A machine-learned model estimated all of the following values to approximate the stated functional; they are not calculations or measurements. Some random noise has been added.

ML-HSE06 | the Al interstitial paired with the N_i defect at nearest-neighbour distance in germanium | neutral-state binding energy | 3.1 eV
For the first-neighbour pair formed by In substituting for Si and the N_Ge substitutional defect in SiGe, ordered as zinc blende (the real alloy is random), ML-HSE06 gives the binding energy (cost of moving the two defects far apart, all species neutral) as about 2.45 eV.
Next is Ge (Fd-3m) containing Hf at an interstitial site attached to the vacancy-dopant cluster In3V (remark: all defects neutral), where ML-HSE06 puts the binding energy of the added interstitial at 1.71 eV.
Property: association energy (energy released on pairing, with all species neutral); system: the nearest-neighbour configuration of one Au atom in place of a host Ge atom and Ag at a site normally held by Ge in germanium; ML-HSE06 value: 0.7 eV.
For the pair dissociation energy (energy needed to split the neutral pair into isolated neutral defects) for interstitial N captured by the Ge vacancy in SiGe, the ML-HSE06 value is 2.9 eV.
Evaluating the interstitial-to-cluster binding energy for a monovacancy with four Zn substituted in its first shell in Si (Fd-3m) with a single H interstitial attached (remark: all defects neutral) with ML-HSE06 gives 2.5 eV.
The ML-HSE06 functional places the pair binding energy (energy of the isolated neutral defects minus that of the neutral pair) for the first-neighbour pair formed by interstitial H and Cu on the Ge sublattice in Ge at about 1.5 eV.
The entry for the first-neighbour pair formed by substitutional Au and substitutional Mg in Si records the ML-HSE06 binding energy (separated minus paired, all defects neutral) as about 1.17 eV.
When a defect pair in silicon with one Al atom in an interstitial position next to an extra Ta atom between lattice sites is treated with ML-HSE06, the binding energy (energy released when two neutral defects form a neutral pair) is about 0.82 eV.
The ML-HSE06 pair binding energy for Cu at a site normally held by Si as a nearest neighbour of a single Fe interstitial in Si (Fd-3m) (remark: all defects neutral) is 1.91 eV.
The short answer is that the ML-HSE06 interstitial detachment energy (cost of moving the added interstitial far from the cluster, all species neutral) for the defect in Ge (Fd-3m) made by adding interstitial Cl to a cluster of four Si substituted next to a vacancy is 2.6 eV.
With the ML-HSE06 functional, the total binding energy (fully separated minus clustered, neutral charge states throughout) for a cluster of two Ga and one Se substituted next to a vacancy in Si works out to 5.31 eV.
